1. Ni₄Zn₃AlCa₂ (space group P4/nmm): ML-r2SCAN meta-GGA interband contribution to ε2 at 5 eV 3.7
2. PdSrBaO₃ (space group Imm2): ML-r2SCAN meta-GGA maximum longitudinal piezoelectric stress coefficient 0.3 C m⁻²